orthorhombic Ba3GeO in Pnma, (001) facet; ML-r²SCAN+rVV10; isotropic surface stress f (tensile positive) 0.62 N/m
rhombohedral YLa3O6 in R-3, Zr_{La} center, under the most favorable growth conditions for the defect; ML-r²SCAN with HSE06 band edges (remark: further charges may be stable); E_f(q = 0, E_F = E_VBM) 1.58 eV
monoclinic NbCoO4 in C2/m; ML-DFT-r2SCAN; energy of the lowest non-ferromagnetic order relative to the ferromagnetic state -7 meV per magnetic atom
Ti5Be in P4/mmm; ML-DFT-r2SCAN; elastic constant C66 39.7 GPa